Machine-learning estimates, not calculations

Task: estimate the ML-estimated r²SCAN+rVV10 result for P63/mcm Y5Si3(0001) on P-3m1 La2O2Se(0001) (remark: this method failed a lab check: work of separation).
Answer: W_sep 1.36 J/m2

Q: What does ML-estimated r²SCAN+rVV10 give for a film of FeSn(10-10) on Ca2Sn(100) (remark: this method failed a lab check: work of separation)?
A: The W_sep is 1.41 J/m2.

Task: estimate the ML-estimated r²SCAN+rVV10 result for a film of Ti2AlC(0001) on NbAs(101).
Answer: W_sep 3.8 J/m2

Task: estimate the ML-estimated r²SCAN+rVV10 result for a film of Be(0001) on VNi3(001).
Answer: W_sep 4.58 J/m2